Crystal  Space group  System  Functional  Remark  Result
two-layer Hf2CS2 slab  -  -  ML-r2SCAN+rVV10  this method failed a lab check  work of separation 0.322 J/m²
O28H22N4  P-1, No. 2  -  ML-r2SCAN+rVV10  -  electron effective mass 22.8 m_e
Zr2Ni contact to diamond(111)  -  -  ML-r2SCAN with HSE06 band edges  this method failed a lab check  electron barrier 4.07 eV
two-layer NaFe3H3O3 slab  -  -  ML-r2SCAN+rVV10  this method failed a lab check  work of separation 0.462 J/m²
melt-quenched amorphous (SiO2)0.584(La2O3)0.242(SrO)0.174  -  -  ML-HSE06 hybrid DFT  a learned potential made the glass  estimated gap with tail states 5.60 eV
amorphous SiO2/HfO2 stack with an oxide layer whose cations are 75% scandium and 25% cerium  -  -  ML-r2SCAN meta-GGA  a learned potential made the glass; this method failed a lab check; the HfO2 is largely crystalline  threshold shift -0.304 V
Cr6C5N  P-62m  (11-21) surface  ML-r2SCAN meta-GGA  -  surface energy 3.57 J/m2
junction between GaP0.9375Sb0.0625 and Al0.8125Ga0.1875As0.125P0.875 (substrate: GaAs(001))  -  -  ML-HSE06+SOC  this method failed a lab check  hole barrier from the first layer into the second 0.58 eV